Estimated by a model fitted to DFT

orthorhombic Nb2B3(111) grown on orthorhombic SrCaSn(001)
functional: ML-estimated r²SCAN+rVV10
remark: this method failed a lab check: work of separation
ideal work of separation: 1.8 J m-2